Estimates for ideal, clean interfaces

Q: What does surrogate r2SCAN+rVV10 give for the cubic Si (111)/tetragonal CdSiAs$_{2}$ (110) interface?
A: The interfacial work of separation is 1.7 J/m2.